ML-r²SCAN predicts that Sr3Fe5Si4Ni5Sn2Ir (R-3m) has an imaginary part of the dielectric constant due to interband transitions at 5 eV of 6.81.
ML-r²SCAN gives Au3NiAl3Sn2 (P-62m) an imaginary part of the dielectric constant due to interband transitions at 5 eV of 5.08.
ML-r²SCAN+U gives CsInBeO3 (Cmcm) a hole effective mass along the c axis of 2.71 m0.
ML-r²SCAN+rVV10 gives the Os(0001)–Ni2B(101) interface a metal–substrate distance of 1.83 Å.
ML-r²SCAN predicts that MgZn13 (Fm-3c) has a vibrational free energy at 100 K of 20.3 meV/atom.
ML-r²SCAN+U shifted to the HSE06 gap gives CrTaO4 (C2/m) an ideal solar cell efficiency η (thickness L = 0.5 μm, direct absorption) of 0.0 %.
ML-r²SCAN gives YPd9Ag2 (P4/mmm) a real relative permittivity (n² − k²) at 633 nm of -6.0.
ML-r²SCAN+rVV10 and r²SCAN predicts that MgBAlTeSe3 (P1) has a polaronic binding energy of a conduction electron of 25 meV.